Machine-learning estimates, not calculations

Task: estimate the ML-predicted HSE06 result for iron substituting for hafnium paired with substitutional tantalum on the hafnium sublattice in monoclinic HfO2.
Answer: binding energy associated with Fe_Hf(-2) + Ta_Hf(+1) → Fe_Hf–Ta_Hf(-1) 0.65 eV